{"compound": "SiLiON glass (26.8 at.% Si, 15.1 at.% Li, 51.7 at.% O and 6.4 at.% N)", "method": "ML-r2SCAN", "remark": "a learned potential made the glass", "static dielectric constant": 5.9}
{"compound": "amorphous As14Ga13Si7Se66", "method": "ML-r²SCAN+D3", "remark": "a learned potential made the glass", "formation energy [eV/atom]": -0.3}
{"compound": "zirconium scandium nickel phosphide Zr4ScNi6P5", "space_group": "No. 65", "method": "ML-r2SCAN", "plasma frequency [eV]": 2.6}
{"compound": "Ru2ReRh3 intermetallic", "space_group": "No. 13", "method": "ML-r2SCAN", "plasma energy in r2SCAN [eV]": 5.8}
{"compound": "Ac2S3 (actinium sulfide)", "space_group": "No. 167", "system": "neutral Ac vacancy, Ac-rich", "method": "ML-r²SCAN+rVV10", "defect formation energy [eV]": 9.8}
{"compound": "magnesium aluminum fluoride MgAlF5", "space_group": "No. 15", "system": "(110) facet, from the bulk band edges", "method": "ML-HSE06", "ionization energy [eV]": 11.4}
{"compound": "Ti0.6Ta0.4O1.6N0.4/Ge stack", "method": "ML-r²SCAN with hybrid band edges", "remark": "a learned potential made the glass; this method failed a lab check", "electron barrier [eV]": 1.0}
{"compound": "YCuOSe", "space_group": "No. 129", "method": "ML-r²SCAN+rVV10", "estimated band gap [eV]": 1.8}